{"formula": "BaLuZn2CuTe2Se3", "sg": "P-1", "case": "Cr on Cu's site", "xc": "ML-hybrid DFT (HSE06)", "remark": "further charges may be stable", "(+1/0) thermodynamic transition level above the valence band edge [eV]": 0.56}
{"formula": "Ta2V2InCu13Hg2S20", "sg": "C2/m", "case": "S_V center", "xc": "ML-r2SCAN+rVV10 with HSE06 band edges", "remark": "further charges may be stable", "(+1/0) thermodynamic transition level above the valence band edge [eV]": 0.55}
{"formula": "calcium zinc antimonide (CaZn2Sb2)", "sg": "P-3m1", "case": "Al_Zn center", "xc": "ML-DD-RSH-CAM", "remark": "further charges may be stable", "(+1/0) thermodynamic transition level above the valence band edge [eV]": 0.49}
{"formula": "Cd4TeSe3", "sg": "R3m", "case": "F_Te center", "xc": "ML-hybrid DFT (HSE06)", "remark": "further charges may be stable", "(+1/0) thermodynamic transition level above the valence band edge [eV]": 0.91}
{"formula": "Cu2WS4", "sg": "I-42m", "case": "Cl on S's site", "xc": "ML-DD-RSH-CAM", "remark": "further charges may be stable", "(+1/0) thermodynamic transition level above the valence band edge [eV]": 1.44}
{"formula": "molybdenum selenide (MoSe2)", "sg": "R3m", "case": "F_Se center", "xc": "ML-hybrid DFT (HSE06)", "remark": "further charges may be stable", "(+1/0) thermodynamic transition level above the valence band edge [eV]": 0.67}
{"formula": "minrecordite (CaZn(CO3)2)", "case": "Cl_O center", "xc": "ML-r2SCAN with HSE06 band edges", "remark": "further charges may be stable", "(+1/0) thermodynamic transition level above the valence band edge [eV]": 4.03}
{"formula": "C9H5N3", "sg": "P21/c", "case": "N vacancy", "xc": "ML-DD-RSH-CAM", "remark": "further charges may be stable", "(+1/0) thermodynamic transition level above the valence band edge [eV]": 0.44}